Approximate values from a learned model for possibly hypothetical materials:

LaGe in Cmcm, germanium vacancy hopping, path: the easiest
functional: ML-r2SCAN on a learned potential's paths
diffusion energy barrier: 0.85 eV

CdBe8Ge3Te8S4 in Cmc21
functional: ML-r2SCAN+rVV10
remark: without LO-TO splitting
maximum zone-center phonon frequency (no LO-TO splitting): 609 cm^-1

UAuRbSe2S in C2/m
functional: ML-r2SCAN and r2SCAN+rVV10
static dielectric constant κ: 12.5

amorphous silicon strontium titanium tantalum oxynitride (Si0.65Sr0.21Ti0.07Ta0.07O0.97N0.57)
functional: ML-r2SCAN
remark: a learned potential made the glass
per-atom formation energy: -2.30 eV/atom

Pb2HoO3 in C2/m, (11-2) surface
functional: ML-r2SCAN+rVV10
E_vac − E_F: 3.51 eV

monolayer ZrSe3/PdTe2
functional: ML-r2SCAN+rVV10 with HSE06 band edges
remark: this method failed a lab check
E_c − E_F at the interface: 0.41 eV

In2GeSe4 in C2/c
functional: ML-r2SCAN
K_0: 34.2 GPa

Ga24Ge5SiO48 in P2/m
functional: ML-HSE06
ε_∞: 3.43